VNi6Te (Amm2) / ML-r2SCAN / reflectance (550 nm) 63.1 %
W2CoPt (I4/mmm) / ML-r2SCAN / reflectance (550 nm) 59.6 %
Ca2Ti3Zn18Pt (P4mm) / ML-r2SCAN / reflectance (550 nm) 58.6 %
La2PdAl7 (P4mm) / ML-r2SCAN / reflectance (550 nm) 60.2 %
MgPt5W6 (Immm) / ML-r2SCAN / reflectance (550 nm) 59.5 %
HfTi2MgTa2Al3 (Amm2) / ML-r2SCAN / reflectance (550 nm) 54.0 %
Mn2Cr9Ga2Pd3 (C2) / ML-r2SCAN / reflectance (550 nm) 50.3 %
Sc2MgCu3 (P-3m1) / ML-r2SCAN / reflectance (550 nm) 43.7 %
Cu5Ru2Ir (I4/mmm) / ML-r2SCAN / reflectance (550 nm) 67.6 %
ScTiZnAl (I-4m2) / ML-r2SCAN / reflectance (550 nm) 51.9 %
Co3Pd (I4/mmm) / ML-r2SCAN / reflectance (550 nm) 65.0 %
Ba2CaP4Sb3 (P-4m2) / ML-r2SCAN / reflectance (550 nm) 37.1 %
CaPr4Cu6Sb8P2 (I4mm) / ML-r2SCAN / reflectance (550 nm) 48.1 %
La4RuAg2 (C2/m) / ML-r2SCAN / reflectance (550 nm) 53.5 %
NiIrTe6 (R-3) / ML-r2SCAN / reflectance (550 nm) 64.6 %
BaScTa3Ti3Cr4 (Cmce) / ML-r2SCAN / reflectance (550 nm) 52.7 %